Task: estimate the ML-HSE result for Ba2 Mg3 O5 in P4/nmm.
Answer: predicted energy gap 3.72 eV

Q: What does ML-HSE give for H22 Li10 Mg1 N4 O16 P4 in P-1?
A: The predicted energy gap is 6.70 eV.

Q: What does an ML model of an optimally tuned hybrid with spin-orbit coupling give for Bi2 O6 S1 in Aea2?
A: The predicted energy gap is 4.37 eV.

Task: estimate the ML-DD-RSH-CAM with spin-orbit coupling result for UTiNb2O10 in Fddd.
Answer: predicted energy gap 5.11 eV

Task: estimate the ML-HSE result for K2 N8 Nb1 Sr2 Ta1 Te2 in P1.
Answer: predicted energy gap 2.50 eV

Task: estimate the ML-HSE result for F16 Mg1 Mn2 Ni1 Sr1 in Pbcn.
Answer: predicted energy gap 2.03 eV

Task: estimate the ML-HSE result for Ca1 Cu1 F1 O2 in C2/m.
Answer: predicted energy gap 2.22 eV

Task: estimate the ML-HSE result for I6 N6 in P2_1/c.
Answer: predicted energy gap 2.62 eV